Estimates, from a fitted model

The ML-estimated resistivity ρ characteristic of TiGe is 105 microhm-centimetres.